Surrogate-model predictions

The Sr-on-Ga substitution immediately neighbouring Mg substituting for Ga in zinc-blende GaAs was studied in surrogate HSE06, where its binding energy of the pair in charge state 0 equals 0.38 eV. Ta on B's site next to interstitial Cl in cubic BAs (F-43m) was studied in ML-predicted HSE06, where its binding energy (attraction positive) for Ta_B(+1) + Cl_i(-1) → Ta_B–Cl_i(0) equals 1.19 eV.